Crystal  Symmetry  System  Theory  Ionisation energy [eV]
(111)-oriented Rb2Pt surface  #224  from the bulk band edges  ML-r2SCAN  2.46
(11-2)-oriented AgCdAlS3 surface  #8  from the bulk band edges  ML-r2SCAN+rVV10  5.82
(100)-oriented Ca2Cr2O7 surface  #12  from the bulk band edges  ML-r2SCAN+U+rVV10  5.34
PbZnO2  Pnnm  (221) surface, from the bulk band edges  ML-r2SCAN  5.53
(100)-oriented Mg3InCuNi3S8 surface  #12  from the bulk band edges  ML-r2SCAN+rVV10  5.04
(103)-oriented CsPb2Cr2F11 surface  #139  from the bulk band edges  ML-r2SCAN+U  6.69
(010)-oriented KSi2N3 surface  #36  from the bulk band edges  ML-HSE06  4.14
Sr2ZrSe4  P21/m  (010) surface, from the bulk band edges  ML-r2SCAN+rVV10  6.01
(110)-oriented SrCaMgAs2 surface  #36  from the bulk band edges  ML-r2SCAN+rVV10  3.43
(001)-oriented monoclinic ZnAs2 surface  -  from the bulk band edges  ML-HSE06  4.91
(0001)-oriented Ce2N2S surface  #164  from the bulk band edges  ML-r2SCAN  6.31
(110)-oriented CuCrZrS4 surface  #74  from the bulk band edges  ML-HSE06  5.84
Sr2YAlCr2O7  Ima2  (011) surface, from the bulk band edges  ML-r2SCAN+U  3.34
(102)-oriented BeSiSb2 surface  #122  from the bulk band edges  ML-r2SCAN+rVV10  4.77
(102)-oriented CoGa2S4 surface  #82  from the bulk band edges  ML-r2SCAN  6.36
(10-1)-oriented Cs2VTe2Se surface  #12  from the bulk band edges  ML-HSE06  4.32